Estimates for ideal, clean interfaces

tetragonal Co₂B (211) grown on cubic HfN (100); estimated r²SCAN+rVV10; work of separation W_sep 3.5 J m-2
orthorhombic YSi (010) grown on enargite-type Cu₃PSe₄ (010); estimated r²SCAN+rVV10 (remark: this method failed a lab check: work of separation); work of separation W_sep 2.28 J m-2